Surrogate-model predictions

We ran ML-r2SCAN+rVV10 on Pnma PdSi(101) on Fm-3m CdO(100) (remark: this method failed a lab check: work of separation) and found that its work of separation is 1.44 J/m².
When a film of silver(110) on bismuth(0001) is calculated with ML-r2SCAN+rVV10, the work of separation is 1.03 J/m².
When a film of gold(110) on cubic copper(I) iodide (100) is calculated with ML-r2SCAN+rVV10 (remark: this method failed a lab check: work of separation), the work of separation is 1 J/m².
We ran ML-r2SCAN+rVV10 on a film of Cu$_{3}$Au(100) on bismuth germanate (100) (remark: this method failed a lab check: work of separation) and found that its work of separation is 1.36 J/m².
We ran ML-r2SCAN+rVV10 on a film of MgAg(100) on SrZnF$_{4}$(001) (remark: this method failed a lab check: work of separation) and found that its work of separation is 1.2 J/m².
We ran ML-r2SCAN+rVV10 on Fm-3m ZrB12(111) on Im-3m W(100) and found that its work of separation is 6.19 J/m².
When a film of pentaniobium trisilicide (110) on ditantalum nitride (10-10) is calculated with ML-r2SCAN+rVV10, the work of separation is 4.99 J/m².
We ran ML-r2SCAN+rVV10 on a film of platinum(111) on palladium(100) and found that its work of separation is 3.67 J/m².
When a film of PtTe(0001) on silver gallium selenide (101) is calculated with ML-r2SCAN+rVV10 (remark: this method failed a lab check: work of separation), the work of separation is 0.4 J/m².
When an yttrium(0001) coating on Mg-terminated magnesium diboride (0001) (aluminium diboride structure) is calculated with ML-r2SCAN+rVV10 (remark: this method has passed no lab check, and failed one on pairs that react), the work of separation is 2.04 J/m².
We ran ML-r2SCAN+rVV10 on I41md NbP(103) on Pm-3m HoTl(110) and found that its work of separation is 2.3 J/m².
We ran ML-r2SCAN+rVV10 on a film of platinum(111) on zinc metagermanate (0001) (remark: this method failed a lab check: work of separation) and found that its work of separation is 1.32 J/m².
We ran ML-r2SCAN+rVV10 on a film of V$_{3}$Sn(100) on Cu$_{15}$Si$_{4}$(100) and found that its work of separation is 3.37 J/m².
We ran ML-r2SCAN+rVV10 on a film of hafnium carbide (100) on tantalum(110) and found that its work of separation is 3.65 J/m².
We ran ML-r2SCAN+rVV10 on a film of Nb$_{3}$S$_{4}$(10-10) on palladium(100) and found that its work of separation is 2.35 J/m².
We ran ML-r2SCAN+rVV10 on a film of titanium aluminum carbide 312 (0001) on iron diphosphide (010) (remark: this method failed a lab check: work of separation) and found that its work of separation is 4.2 J/m².